Machine-learning estimates, not calculations

Crystal	Functional	Remark	Work of separation [J m⁻²]
Ba2ZrS4 (001) on top of trigonal GeO2 (10-11)	ML-r²SCAN+rVV10	-	1.35
V3B2 (201) on top of Pd4Se (100)	ML-r²SCAN+rVV10	-	4.37
NbPd3 (001) on top of Hf3AlN (001)	ML-r²SCAN+rVV10	-	4.32
TiSi2 (010) (Cmcm) on top of RuGe (110)	ML-r²SCAN+rVV10	this method failed a lab check: work of separation	3.08
P63/mmc Re(10-10) on R-3m NaInSe2(10-11)	ML-r²SCAN+rVV10	this method failed a lab check: work of separation	1.97
Fe3C (010) on top of Ca2SiO4 (100)	ML-r²SCAN+rVV10	this method failed a lab check: work of separation	0.98
Rb2TeCl6 (110) on top of MnF2 (110)	ML-r²SCAN+rVV10	-	0.38
P42/mnm CrO2(100) on I4/mmm NbGa3(001)	ML-r²SCAN+rVV10	-	2.03
Pnma ZrPtGe(100) on P-3m1 AgScSe2(10-14)	ML-r²SCAN+rVV10	this method failed a lab check: work of separation	2.7
P-6m2 NbN(10-10) on P6/mmm YSi2(10-11)	ML-r²SCAN+rVV10	-	1.8
La2O2S (0001) on top of ferroelectric orthorhombic HfO2 (100)	ML-r²SCAN+rVV10	-	1.71
PaAs2 (001) on top of CaTe (100)	ML-r²SCAN+rVV10	this method failed a lab check: work of separation	0.4
ZrTe5 (010) on top of BaTe3 (100)	ML-r²SCAN+rVV10	this method failed a lab check: work of separation	0.23
Fm-3m ThSe(100) on P4/nmm ZrS(001)	ML-r²SCAN+rVV10	-	0.81
FePt (101) on top of Rb2TeCl6 (111)	ML-r²SCAN+rVV10	this method failed a lab check: work of separation	0.59
ScAl3 (110) on top of CrCl3 (0001)	ML-r²SCAN+rVV10	this method failed a lab check: work of separation	0.4